Surrogate-model predictions

1. zinc-blende gallium arsenide (F$\bar{4}$3m, cubic), (Fe$_{\mathrm{i}}$–Cd$_{\mathrm{Ga}}$) defect complex: ML-estimated HSE06 association energy (> 0 is attractive) for E$_F$ at midgap 0.45 eV
2. β-gallium(III) oxide (C2/m, monoclinic), (Y$_{\mathrm{Ga}}$–Hf$_{\mathrm{Ga}}$) defect complex: ML-estimated HSE06 association energy (> 0 is attractive) for neutral pair from neutral constituents 0.07 eV
3. diamond-cubic germanium, (C$_{\mathrm{i}}$–V$_{\mathrm{Ge}}$) defect complex: ML-HSE06 association energy (> 0 is attractive) for V$_{\mathrm{Ge}}$′ + C$_{\mathrm{i}}^{×}$ ⇌ (V$_{\mathrm{Ge}}$-C$_{\mathrm{i}}$)′ 2.57 eV
4. monoclinic HfO2 (P21/c), P on Hf's site next to interstitial Be: surrogate HSE06 association energy (> 0 is attractive) for neutral pair from neutral constituents 2.53 eV
5. diamond cubic silicon (Fd$\bar{3}$m, cubic), (Ni$_{\mathrm{i}}$–Cr$_{\mathrm{i}}$) defect complex: surrogate HSE06 association energy (> 0 is attractive) for neutral pair from neutral constituents 0.3 eV
6. hexagonal La2O3 (P-3m1), Ga on O's site next to Mg on La's site: ML-HSE06 association energy (> 0 is attractive) for Ga$_{\mathrm{O}}^{•••}$ + Mg$_{\mathrm{La}}$′ ⇌ (Ga$_{\mathrm{O}}$-Mg$_{\mathrm{La}}$)$^{••}$ 1.94 eV
7. zinc-blende ZnSe (F-43m), Li on Zn's site next to S on Se's site: surrogate HSE06 association energy (> 0 is attractive) for E$_F$ at the CBM 0.18 eV
8. wurtzite gallium nitride (P6$_3$mc, hexagonal), (V$_{\mathrm{N}}$–Re$_{\mathrm{Ga}}$) defect complex: surrogate HSE06 association energy (> 0 is attractive) for E$_F$ at the CBM 2.33 eV
9. ZrSiO4 (I41/amd), interstitial C next to interstitial H: ML-predicted HSE06 association energy (> 0 is attractive) for C$_{\mathrm{i}}^{••••}$ + H$_{\mathrm{i}}^{•}$ ⇌ (C$_{\mathrm{i}}$-H$_{\mathrm{i}}$)$^{•••••}$ -1.09 eV
10. corundum (aluminum oxide), (V$_{\mathrm{Al}}$–Li$_{\mathrm{Al}}$) defect complex: ML-estimated HSE06 association energy (> 0 is attractive) for Li$_{\mathrm{Al}}^{•}$ + V$_{\mathrm{Al}}^{•}$ ⇌ (Li$_{\mathrm{Al}}$-V$_{\mathrm{Al}}$)$^{••}$ 1.08 eV
11. 4H-silicon carbide, (Mn$_{\mathrm{i}}$–P$_{\mathrm{Si}}$) defect complex: ML-estimated HSE06 association energy (> 0 is attractive) for P$_{\mathrm{Si}}^{•}$ + Mn$_{\mathrm{i}}^{••}$ ⇌ (P$_{\mathrm{Si}}$-Mn$_{\mathrm{i}}$)$^{•••}$ -0.95 eV
12. C-type scandia, (Na$_{\mathrm{i}}$–Cu$_{\mathrm{Sc}}$) defect complex: surrogate HSE06 association energy (> 0 is attractive) for Cu$_{\mathrm{Sc}}^{•}$ + Na$_{\mathrm{i}}^{•}$ ⇌ (Cu$_{\mathrm{Sc}}$-Na$_{\mathrm{i}}$)$^{••}$ 0.32 eV